Machine-learning estimates for materials that may not exist (not simulated directly):

amorphous Ge31Si11Te37S21 by ML-r2SCAN+rVV10 (remark: a learned potential made the glass) => mass density ρ$_m$ 4.35 g/cm3